the V-Mn-Pd-Ni compound VMnPdNi in #216 was studied in ML-DFT-r2SCAN, where its spin polarisation of current equals -6 %. CaRhSb in Pnma was studied in ML-DFT-r2SCAN, where its Young's modulus equals 98 GPa.